A: Na0.97Li0.03Br has an ML-estimated elastic constant C44 of 10.8 gigapascals.